Surrogate-model predictions

{"formula": "hexagonal Tc(10-11)/tetragonal Ga2AsP(100) [zincblende (110)] interface", "xc": "ML-predicted r²SCAN+rVV10", "remark": "this method failed a lab check: work of separation", "work of separation per unit area [J m-2]": 3.01}
{"formula": "R-3m CdCl2(0001) on Pnma Ca3AsN(110)", "xc": "ML-predicted r²SCAN+rVV10", "work of separation per unit area [J m-2]": 0.56}
{"formula": "Ti(0001) on CaF2(110) (fluorite structure)", "xc": "ML-predicted r²SCAN+rVV10", "remark": "this method failed a lab check: a work of adhesion's change between two substrates", "interface separation energy [J m-2]": 0.97}
{"formula": "face-centered cubic Au(111)/orthorhombic Li2PdO2(001) interface", "xc": "ML-predicted r²SCAN+rVV10", "remark": "this method failed a lab check: work of separation", "work of separation per unit area [J m-2]": 0.68}
{"formula": "R-3m TlBiS2(0001) on P63/mmc LaSeF(0001)", "xc": "ML-predicted r²SCAN+rVV10", "work of separation per unit area [J m-2]": 1.06}
{"formula": "hexagonal NdGa2(0001)/cubic RhSi(111) interface", "xc": "ML-predicted r²SCAN+rVV10", "work of separation per unit area [J m-2]": 3.43}
{"formula": "Fm-3m Th(111) on Pnnm PtGe2(010)", "xc": "ML-predicted r²SCAN+rVV10", "work of separation per unit area [J m-2]": 2.73}
{"formula": "Pd(001) on LaGaO3(010) (orthorhombic perovskite structure)", "xc": "ML-predicted r²SCAN+rVV10", "remark": "this method failed a lab check: a work of adhesion's change between two substrates", "interface separation energy [J m-2]": 2.04}
{"formula": "I4/mmm Y2BiO2(101) on Pbcn Mo2C(101)", "xc": "ML-predicted r²SCAN+rVV10", "work of separation per unit area [J m-2]": 2.18}
{"formula": "orthorhombic PtSi(101)/AlB2-type YbSi2(11-20) interface", "xc": "ML-predicted r²SCAN+rVV10", "work of separation per unit area [J m-2]": 2.21}
{"formula": "hexagonal Ta2GaC(0001)/AlB2-type YbSi2(10-11) interface", "xc": "ML-predicted r²SCAN+rVV10", "work of separation per unit area [J m-2]": 3.74}
{"formula": "K-terminated KMgF3(001) covered by Zn(0001)", "xc": "ML-predicted r²SCAN+rVV10", "remark": "this method failed a lab check: a work of adhesion's change between two substrates", "interface separation energy [J m-2]": 0.24}
{"formula": "NaCl-type TbAs(100)/marcasite-type NiSb2(101) interface", "xc": "ML-predicted r²SCAN+rVV10", "work of separation per unit area [J m-2]": 0.89}
{"formula": "tetragonal NbP(001)/orthorhombic ScGe(111) interface", "xc": "ML-predicted r²SCAN+rVV10", "work of separation per unit area [J m-2]": 3.35}
{"formula": "P63/mmc Hf(10-10) on I4/mcm W5Si3(100)", "xc": "ML-predicted r²SCAN+rVV10", "work of separation per unit area [J m-2]": 3.6}
{"formula": "cubic VH2(111)/hexagonal WSe2(0001) interface", "xc": "ML-predicted r²SCAN+rVV10", "remark": "this method failed a lab check: work of separation", "work of separation per unit area [J m-2]": 0.34}